Sr5GaSi2WN9 in P21, no. 4, temperature: 300
functional: ML-r²SCAN
isotopically pure average lattice thermal conductivity at 300 K (r2SCAN, BTE): 2.36 W m-1 K-1

PbAs2O6 in P63/mcm, no. 193, temperature: 300 K
functional: ML-r²SCAN
lattice thermal conductivity without isotope scattering: 8.5 W m-1 K-1

AgGaO2 in R-3m, temperature: 300
functional: ML-r²SCAN
isotopically pure average lattice thermal conductivity at 300 K (r2SCAN, BTE): 24.4 W m-1 K-1

Hg3CdBeMn3S8 in C2, no. 5, temperature: 300 K
functional: ML-r²SCAN
lattice thermal conductivity without isotope scattering: 0.96 W m-1 K-1

Ge3P4 in P-43m, no. 215, temperature: 300
functional: ML-r²SCAN+rVV10
isotopically pure average lattice thermal conductivity at 300 K (r2SCAN, BTE): 30.7 W m-1 K-1

NiZn7Se8 in Cm
functional: ML-r²SCAN
isotopically pure average lattice thermal conductivity at 300 K (r2SCAN, BTE): 10.0 W m-1 K-1

Al5P3Te3 in Cmmm, no. 65, temperature: 300 K
functional: ML-r²SCAN+rVV10
lattice thermal conductivity without isotope scattering: 9.2 W m-1 K-1

SrAs2S4 in P1, no. 1
functional: ML-r²SCAN+rVV10
isotopically pure average lattice thermal conductivity at 300 K (r2SCAN, BTE): 0.68 W m-1 K-1

Ag4TeSe5 in P-1, no. 2
functional: ML-r²SCAN
isotopically pure average lattice thermal conductivity at 300 K (r2SCAN, BTE): 0.45 W m-1 K-1

Bi4Pd4Zr3 in I-42m, no. 121, temperature: 300 K
functional: ML-r²SCAN
lattice thermal conductivity without isotope scattering: 5.7 W m-1 K-1

antifluorite sodium telluride
functional: ML-r²SCAN
isotopically pure average lattice thermal conductivity at 300 K (r2SCAN, BTE): 3.7 W m-1 K-1

Ag3FeU2SbS9 in P2, no. 3
functional: ML-r²SCAN+rVV10
isotopically pure average lattice thermal conductivity at 300 K (r2SCAN, BTE): 0.60 W m-1 K-1

C14H14CdN2O5 in P-1, no. 2, temperature: 300 K
functional: ML-r²SCAN+rVV10
lattice thermal conductivity without isotope scattering: 1.71 W m-1 K-1

Mg2OS in R3m
functional: ML-r²SCAN+rVV10
isotopically pure average lattice thermal conductivity at 300 K (r2SCAN, BTE): 21.1 W m-1 K-1

C14H12BrNO in P-1, no. 2
functional: ML-r²SCAN
isotopically pure average lattice thermal conductivity at 300 K (r2SCAN, BTE): 1.43 W m-1 K-1

CdCs6GeSb4 in P21/m, no. 11, temperature: 300
functional: ML-r²SCAN+rVV10
isotopically pure average lattice thermal conductivity at 300 K (r2SCAN, BTE): 0.263 W m-1 K-1

C14H21BrO3 in P21, no. 4, temperature: 300
functional: ML-r²SCAN
isotopically pure average lattice thermal conductivity at 300 K (r2SCAN, BTE): 1.09 W m-1 K-1

SnK5P3 in Pnma, no. 62, temperature: 300
functional: ML-r²SCAN
isotopically pure average lattice thermal conductivity at 300 K (r2SCAN, BTE): 0.54 W m-1 K-1

CrGa3O6 in Pc, no. 7, temperature: 300 K
functional: ML-r²SCAN+U
lattice thermal conductivity without isotope scattering: 12.4 W m-1 K-1

ScBi3B4Te2S10 in P21, at 300 K
functional: ML-r²SCAN
lattice thermal conductivity without isotope scattering: 0.86 W m-1 K-1

Al8Si3BiMo4O24 in P21/c, temperature: 300
functional: ML-r²SCAN+rVV10
isotopically pure average lattice thermal conductivity at 300 K (r2SCAN, BTE): 10.3 W m-1 K-1

AcBr3 in P63/m, at 300 K
functional: ML-r²SCAN+rVV10
lattice thermal conductivity without isotope scattering: 1.78 W m-1 K-1

CdGdPO in P312, no. 149
functional: ML-r²SCAN
isotopically pure average lattice thermal conductivity at 300 K (r2SCAN, BTE): 4.0 W m-1 K-1

TiCO4 in I-4m2, at 300 K
functional: ML-r²SCAN
lattice thermal conductivity without isotope scattering: 14.4 W m-1 K-1

SnPb3Se4 in Cmmm, no. 65, temperature: 300
functional: ML-r²SCAN+rVV10
isotopically pure average lattice thermal conductivity at 300 K (r2SCAN, BTE): 1.21 W m-1 K-1

SrSi2O5 in P-1, no. 2
functional: ML-r²SCAN
isotopically pure average lattice thermal conductivity at 300 K (r2SCAN, BTE): 5.2 W m-1 K-1

BaMgSe2O6 in P-421m, no. 113, temperature: 300
functional: ML-r²SCAN
isotopically pure average lattice thermal conductivity at 300 K (r2SCAN, BTE): 1.22 W m-1 K-1

K3AlSb2 in C2/m, temperature: 300
functional: ML-r²SCAN+rVV10
isotopically pure average lattice thermal conductivity at 300 K (r2SCAN, BTE): 0.63 W m-1 K-1

SnGe4Si2 in P-1, at 300 K
functional: ML-r²SCAN
lattice thermal conductivity without isotope scattering: 27.4 W m-1 K-1

Sr6PbO8 in Fm-3m, at 300 K
functional: ML-r²SCAN
lattice thermal conductivity without isotope scattering: 4.6 W m-1 K-1

Ba4CaS5 in C2/m, no. 12, temperature: 300 K
functional: ML-r²SCAN
lattice thermal conductivity without isotope scattering: 3.4 W m-1 K-1

SnMg2GeO6 in P-1, no. 2, temperature: 300
functional: ML-r²SCAN
isotopically pure average lattice thermal conductivity at 300 K (r2SCAN, BTE): 9.7 W m-1 K-1